Rough figures, taken from calculations and perturbed at random

crystal	space group	case	theory	remark	result
α-Al2O3	R-3c	complex of a vacant Al site and a vacancy on the O site	approximate HSE06	the host may rearrange around v_Al–v_O(-3)	-2/-3 level, VBM-referenced 5.93 eV
4H-SiC	-	S at a site normally held by C with the P_Si substitutional defect as its nearest neighbour	approximate HSE06	-	(+3/+2) level measured from the valence band maximum 0.9 eV
bixbyite In2O3	-	complex of a vacancy on the indium site and interstitial hydrogen	approximate HSE06	the host may rearrange around v_In–H_i(+1)	energy of the +1/-2 transition above the valence band top 2.21 eV
monoclinic ZrO2	P21/c	Ti_Zr substitutional defect in the first coordination shell of an extra O atom between lattice sites	approximate HSE06	-	0/-2 charge-state transition energy above the VBM 2.64 eV